Properties predicted by machine learning for known or invented materials.

Compound, Space group, Case, Functional, Remark, Result
Al8V32Zn7Cd, Pmmm, "vanadium–aluminum anti-site defect pair, charge: 0", ML-r2SCAN, -, E_f (close antisite pair) 0.1 eV
TiCu4(321) surface, Im-3m, -, ML-r2SCAN, -, WF 4.3 eV
Fm-3m PbS(110) on Pm-3m CsPbCl3(110), -, -, ML-r2SCAN+rVV10 with HSE06 band edges, -, ΔE_v (film relative to the substrate) 0.4 eV
TcFe2B, Cmcm, (001) surface, ML-r2SCAN, -, WF 4.5 eV
amorphous Zr0.91Hf0.09O2, -, -, ML-r2SCAN with HSE06's shift, a learned potential made the glass; this method failed a lab check, estimated optical band gap E_g from the Tauc plot 5.1 eV
amorphous Ge35Se17Si12Te36, -, -, ML-r2SCAN+rVV10, a learned potential made the glass, elastic modulus 26 GPa
orthorhombic dicalcium germanide, -, "Sc substituting for Ca (Sc(Ca)), at the defect's most favorable μ limit", ML-r2SCAN with HSE06 band edges, further charges may be stable, formation energy for E_F in the middle of the band gap 0.1 eV
Ta2IrC2(211) surface, P4/mbm, -, ML-r2SCAN, -, surface formation energy 2.1 J m-2
GaAgGeRu2Rh2, Pmc21, -, ML-r2SCAN, -, bulk modulus B 202 GPa
CoTePtSe3(10-1) surface, Pm, -, ML-r2SCAN, -, adsorption energy of CO calculated with the r²SCAN functional -0.8 eV
Zr4Ta2C5(20-1) surface, C2/m, -, ML-r2SCAN, -, WF 3.6 eV
face-centered cubic silver, -, Sb at infinite dilution, ML-r2SCAN, -, heat of solution ΔH_sol from the pure element 0.2 eV
Sr6O5Te, C2/m, -, ML-r2SCAN, -, E_f -2.8 eV per atom
Ni3Sb2O8, Cm, "migration of the Sb vacancy, ion charge: 2, path: the easiest", ML-r2SCAN on a learned potential's paths, -, E_m 1.7 eV
film of cubic Sc3InN(111) on trigonal GeO2(10-11), -, -, ML-r2SCAN+rVV10, this method failed a lab check, work of separation per unit area 3.5 J m-2
HfTaRh2, Pmmm, -, ML-r2SCAN, -, bulk resistivity at room temperature 21 μΩ cm